ML-r2SCAN+U and HSE06 gives MgHfF6 [R-3] an optical permittivity ε_opt of 1.96.

ML-DFT (r2SCAN) predicts that NaSc2TaO6 [R-3, rhombohedral] has a r2SCAN high-frequency relative permittivity of 3.59.

ML-DFT (r2SCAN) gives KNaSiO3 [P63cm, hexagonal] an optical permittivity ε_opt of 2.39.

ML-hybrid DFT (HSE06) gives YFe2O5 [P21/c, monoclinic] an optical permittivity ε_opt of 6.33.

ML-r2SCANh predicts that Cs4CaZn3F12 [R-3m, rhombohedral] has an optical permittivity ε_opt of 2.31.

ML-r2SCAN and r2SCAN+rVV10 gives InGaTe2 [Pbca, orthorhombic] an optical permittivity ε_opt of 11.3.

ML-r2SCAN+rVV10 and HSE06 predicts that H17C23N3O4F6 [P-3] has an optical permittivity ε_opt of 2.64.

ML-DFT (r2SCAN) predicts that PbZrMoO6 [R3m] has a r2SCAN high-frequency relative permittivity of 5.31.

ML-DFT (r2SCAN) gives Y2Zn2S5 [C2/c] a r2SCAN high-frequency relative permittivity of 5.77.

ML-r2SCAN and r2SCAN+rVV10 predicts that RbGaTe2 [I4/mcm, tetragonal] has an optical permittivity ε_opt of 6.41.

ML-hybrid DFT (HSE06) predicts that Na2BaGeO4 [I-42m, tetragonal] has an optical permittivity ε_opt of 2.92.

ML-DFT (r2SCAN) gives Co5Te4Se [I-4, tetragonal] a r2SCAN high-frequency relative permittivity of 12.6.

ML-DFT (r2SCAN) predicts that KBaPuO4 [I4mm, tetragonal] has an optical permittivity ε_opt of 4.17.

ML-hybrid DFT (HSE06) predicts that LaTiTaO6 [Pna21] has an optical permittivity ε_opt of 4.84.

ML-DFT (r2SCAN) predicts that K3Tl3TeSe2 [P61] has an optical permittivity ε_opt of 6.48.

ML-hybrid DFT (HSE06) predicts that Ba3BiIr2O9 [C2/c] has an optical permittivity ε_opt of 7.99.

ML-hybrid DFT (HSE06) gives Al2W2O9 [Pbcn, orthorhombic] an optical permittivity ε_opt of 4.17.

ML-DFT (r2SCAN) predicts that Tl3SbSe3 [Ama2, orthorhombic] has a r2SCAN high-frequency relative permittivity of 10.4.

ML-r2SCAN+U and HSE06 gives Ba2NdCu3O6 [P4/mmm, tetragonal] an optical permittivity ε_opt of 4.65.

ML-DFT (r2SCAN) predicts that Sn2BrF3 [C2221, orthorhombic] has an optical permittivity ε_opt of 3.94.

ML-hybrid DFT (HSE06) predicts that MgMn2(PO4)2 [Amm2, orthorhombic] has an optical permittivity ε_opt of 2.70.

ML-r2SCAN+U gives K2CuO2 [Immm, orthorhombic] an optical permittivity ε_opt of 3.42.

ML-DFT (r2SCAN) gives K2NaInF6 [Cm, monoclinic] a r2SCAN high-frequency relative permittivity of 1.98.

ML-hybrid DFT (HSE06) gives RbHCl2 [I4/mcm, tetragonal] an optical permittivity ε_opt of 2.43.